Surrogate-model predictions

polar orthorhombic HfO2, Ta on Hf's site next to Te on O's site
functional: estimated HSE06
binding energy of the +5 complex: -0.16 eV

4H-SiC [P63mc], complex of a C atom at an interstitial site and interstitial Fe
functional: surrogate HSE06
complex binding energy with E_F at the valence band's top: -0.28 eV